Machine-learning estimates for real and hypothetical materials (not calculations):

We ran ML-r2SCAN with HSE06 band edges on magnesium on the aluminum site (Mg_Al) in Al₂MoO₆ in P4₂/mnm, tetragonal (growth conditions giving the lowest defect formation energy) (remark: further charges may be stable) and found that its formation energy with Fermi level in mid gap is 1.1 eV.
When NaDyO₂(1 1 6) in I4₁/amd, tetragonal (from the bulk band edges) is calculated with ML-r2SCAN meta-GGA (remark: 4f levels left out), the ionization potential is 4.9 eV.
We ran ML-r2SCAN meta-GGA on CaCo₄As₄Ir₃Ru₆ in P4/nmm, tetragonal and found that its resistivity at 300 K is 59 μΩ cm.
When Sr4FeMoO8 in C2/m is calculated with ML-r2SCAN+U, the hole mass is 4 m_e.